{"formula": "tetragonal BaCaRh2N2", "sg": "P-4m2", "xc": "ML-DFT-r2SCAN", "ωp,min [eV]": 1.6}
{"formula": "tetragonal CaFeGe", "sg": "P4/nmm", "xc": "ML-DFT-r2SCAN", "ωp,min [eV]": 0.5}
{"formula": "Hf2Ti3Al2Cr", "sg": "I4/mmm", "xc": "ML-DFT-r2SCAN", "ωp,min [eV]": 1.7}
{"formula": "monoclinic Sc2Rh2Ge", "sg": "C2/c", "xc": "ML-DFT-r2SCAN", "ωp,min [eV]": 2.3}
{"formula": "tetragonal Mg6Sc3TcAg8Sn2", "sg": "I-4m2", "xc": "ML-DFT-r2SCAN", "ωp,min [eV]": 2.8}
{"formula": "tetragonal W5GeB2", "sg": "I4/mcm", "xc": "ML-DFT-r2SCAN", "ωp,min [eV]": 5.1}
{"formula": "Sc2Re2CSb2", "sg": "I4/mmm", "xc": "ML-DFT-r2SCAN", "ωp,min [eV]": 2.2}
{"formula": "orthorhombic AuSiTe", "sg": "Pnma", "xc": "ML-r2SCAN+rVV10", "ωp,min [eV]": 1.1}
{"formula": "monoclinic CaAu6In5", "sg": "C2/m", "xc": "ML-DFT-r2SCAN", "ωp,min [eV]": 4.8}
{"formula": "Y8Cu2Ge", "sg": "C2/m", "xc": "ML-DFT-r2SCAN", "ωp,min [eV]": 1.6}
{"formula": "tetragonal Sr2AgAu3Al4", "sg": "P-4m2", "xc": "ML-DFT-r2SCAN", "ωp,min [eV]": 3.4}
{"formula": "monoclinic Co5Pt7", "sg": "C2/m", "xc": "ML-DFT-r2SCAN", "ωp,min [eV]": 4.2}
{"formula": "monoclinic KSc3Fe2BP5", "sg": "Cm", "xc": "ML-DFT-r2SCAN", "ωp,min [eV]": 0.5}
{"formula": "hexagonal Zr4Re3GeB6", "sg": "P-62m", "xc": "ML-DFT-r2SCAN", "ωp,min [eV]": 2.2}
{"formula": "AlFe8NiAu10", "sg": "P4/mmm", "xc": "ML-DFT-r2SCAN", "ωp,min [eV]": 4.8}
{"formula": "trigonal YSc3Ir8", "sg": "P3m1", "xc": "ML-DFT-r2SCAN", "ωp,min [eV]": 2.4}
{"formula": "tetragonal Ca4AlP", "sg": "P4/mmm", "xc": "ML-DFT-r2SCAN", "ωp,min [eV]": 1.2}
{"formula": "orthorhombic La3Mg2Zn3", "sg": "Cmcm", "xc": "ML-DFT-r2SCAN", "ωp,min [eV]": 2.0}
{"formula": "tetragonal CrFe2Ir", "sg": "I-4m2", "xc": "ML-DFT-r2SCAN", "ωp,min [eV]": 3.9}
{"formula": "hexagonal Sc2Mg2Ni3", "sg": "P-62m", "xc": "ML-DFT-r2SCAN", "ωp,min [eV]": 3.4}
{"formula": "orthorhombic Sr3In11", "sg": "Immm", "xc": "ML-r2SCAN+rVV10", "ωp,min [eV]": 3.9}
{"formula": "Fe2GaB2", "sg": "P4/mbm", "xc": "ML-DFT-r2SCAN", "ωp,min [eV]": 2.5}
{"formula": "monoclinic CuPdAs", "sg": "P2_1/m", "xc": "ML-DFT-r2SCAN", "ωp,min [eV]": 4.3}
{"formula": "tetragonal ScIn2Ga", "sg": "P4/mmm", "xc": "ML-DFT-r2SCAN", "ωp,min [eV]": 6.2}
{"formula": "monoclinic Nb6Ru2V", "sg": "C2/m", "xc": "ML-DFT-r2SCAN", "ωp,min [eV]": 4.1}
{"formula": "rhombohedral Y4MgAg2Pt", "sg": "R-3m", "xc": "ML-DFT-r2SCAN", "ωp,min [eV]": 3.3}
{"formula": "orthorhombic VMnMg4", "sg": "Pmmm", "xc": "ML-DFT-r2SCAN", "ωp,min [eV]": 2.1}
{"formula": "orthorhombic In10Ga3SbTe5S", "sg": "Fmmm", "xc": "ML-DFT-r2SCAN", "ωp,min [eV]": 2.9}
{"formula": "NbCu2SiPt6", "sg": "P21/m", "xc": "ML-DFT-r2SCAN", "ωp,min [eV]": 2.6}
{"formula": "rhombohedral Ba3Ca5GaAg9Pt2", "sg": "R-3m", "xc": "ML-r2SCAN+rVV10", "ωp,min [eV]": 2.6}
{"formula": "orthorhombic HfMg2Zr2CdGa2Ni2", "sg": "Amm2", "xc": "ML-DFT-r2SCAN", "ωp,min [eV]": 1.8}
{"formula": "LaOs2Ge2", "sg": "Fddd", "xc": "ML-DFT-r2SCAN", "ωp,min [eV]": 2.1}